# Estimates from a network trained on simulations for materials that may not exist

ML-r²SCAN+rVV10 run on Fm-3m Ir(100) on F-43m TaRuSb(100) (remark: this method failed a lab check) finished: ideal work of separation (W_sep) = 4.56 J m⁻²
ML-HSE06 run on Hf6Sn2Ge3Se2S18 (P3m1) finished: ε_inf = 7.02